{"formula": "PdSe2O6", "sg": "P1", "xc": "ML-DFT-HSE06", "predicted band gap [eV]": 2.50}
{"formula": "cubic BaSnO3(100) with a cubic Li2AgSb(110) overlayer", "xc": "ML-r2SCAN+rVV10 with HSE06 band edges", "valence offset (film less substrate) [eV]": 3.65}
{"formula": "single-layer PtS2 in contact with Rh(100)", "xc": "ML-r2SCAN+rVV10", "unrelaxed work of separation [J/m²]": 2.17}
{"formula": "Hf5BSe4", "sg": "Immm", "xc": "ML-DFT-r2SCAN", "phonon-limited resistivity at 300 K [μΩ cm]": 34.8}
{"formula": "Nb2RaFr2O7", "sg": "C2/m", "xc": "ML-DFT-HSE06", "predicted band gap [eV]": 3.41}
{"formula": "La2Mn4I5Cl4F2", "sg": "C2/m", "xc": "ML-r2SCAN and r2SCAN+rVV10", "static dielectric constant": 8.8}
{"formula": "C7H2Ag2O6", "sg": "C2/c", "xc": "ML-DFT-r2SCAN", "electronic permittivity": 3.74}
{"formula": "amorphous Si38B30Al20Sr12 oxynitride with 36% N", "xc": "ML-r2SCAN+rVV10", "remark": "a learned potential made the glass", "density [g/cm³]": 2.82}
{"formula": "Mo3Ir on BP(001)", "xc": "ML-DFT-r2SCAN", "interface energy [J/m²]": 1.60}
{"formula": "CsSmSiS4", "sg": "P212121", "xc": "ML-r2SCAN and r2SCAN+rVV10", "static dielectric constant": 9.0}
{"formula": "CsMgCrF6", "sg": "Imma", "xc": "ML-r2SCAN+U+rVV10", "predicted band gap [eV]": 3.55}
{"formula": "ZnTe/AlSb0.25P0.75 heterojunction (substrate: InAs0.875P0.125(001))", "xc": "ML-HSE06 + SOC", "remark": "this method failed a lab check", "electron barrier from the first layer into the second [eV]": -0.94}
{"formula": "Ba7Sb6Te2As9S5", "sg": "P4", "xc": "ML-r2SCAN+rVV10", "predicted band gap [eV]": 0.00}
{"formula": "Al0.25Ga0.75As0.3125P0.6875/Ga0.375Al0.625As heterojunction (substrate: GaP(001))", "xc": "ML-HSE06 + SOC", "remark": "this method failed a lab check", "hole barrier from the first layer into the second [eV]": -0.23}
{"formula": "glassy Si0.71Ti0.29O2", "xc": "ML-DFT-r2SCAN", "remark": "a learned potential made the glass", "formation energy [eV/atom]": -2.94}
{"formula": "body-centered cubic molybdenum", "case": "dilute Ir impurity", "xc": "ML-DFT-r2SCAN", "heat of solution from its element [eV]": 0.34}
{"formula": "glassy Ta0.46La0.21Si0.19Ti0.14O2.125", "xc": "ML-r2SCAN+rVV10", "remark": "a learned potential made the glass", "Young's modulus [GPa]": 85}
{"formula": "SrGeO3/NaTaO3 heterojunction (substrate: LaAlO3(001))", "xc": "an ML model of a dielectric-dependent hybrid + SOC", "remark": "this method failed a lab check", "hole barrier from the first layer into the second [eV]": 0.47}
{"formula": "CuAs2InSe4", "sg": "I-42m", "xc": "ML-DFT-HSE06", "electronic permittivity": 10.2}
{"formula": "glassy Y0.53Li0.47O1.03", "xc": "ML-r2SCAN with HSE06's shift", "remark": "a learned potential made the glass; this method failed a lab check", "predicted Tauc gap [eV]": 5.11}
{"formula": "InPd2Mg2", "sg": "P4/mbm", "xc": "ML-DFT-r2SCAN", "predicted band gap [eV]": 0.00}
{"formula": "cubic K2S(110) with a monoclinic Cu2SiSe3(010) overlayer", "xc": "ML-r2SCAN+rVV10 with HSE06 band edges", "valence offset (film less substrate) [eV]": 1.46}
{"formula": "ZnV2O6", "sg": "C2/m", "case": "Hg on Zn's site", "xc": "ML-r2SCAN with HSE06 band edges", "remark": "further charges may be stable", "transition level above valence band (0/-1) [eV]": 3.29}
{"formula": "Bi2CdSr (001)", "sg": "I4/mmm", "xc": "ML-DFT-r2SCAN", "surface energy [J/m2]": 0.60}
{"formula": "Cu2GaV2Ba4O9", "sg": "P-1", "xc": "ML-DFT-r2SCAN", "bulk modulus [GPa]": 91}
{"formula": "B2 BeFe", "xc": "ML-DFT-r2SCAN", "bulk modulus [GPa]": 155}
{"formula": "Sr4HfTi3O12", "sg": "R-3m", "xc": "ML-DFT-HSE06", "electronic permittivity": 4.71}
{"formula": "ScTa6FeC5", "sg": "I-4", "xc": "ML-DFT-PBEsol", "formation energy [eV/atom]": -0.59}
{"formula": "In2IrY2", "sg": "C2/m", "case": "neutral vacancy on the yttrium sublattice, under yttrium-rich conditions", "xc": "ML-DFT-HSE06", "formation energy [eV]": 3.17}
{"formula": "Mn2CuPb", "sg": "I-43d", "xc": "ML-DFT-r2SCAN", "formation energy [eV/atom]": 0.14}
{"formula": "glassy Sb8Se55Sn37", "xc": "ML-r2SCAN with HSE06's shift", "remark": "a learned potential made the glass; this method failed a lab check", "predicted Tauc gap [eV]": 0.98}
{"formula": "glassy Si0.43Al0.23Sc0.2La0.14O1.715", "xc": "ML-DFT-r2SCAN", "remark": "a learned potential made the glass", "formation energy [eV/atom]": -3.25}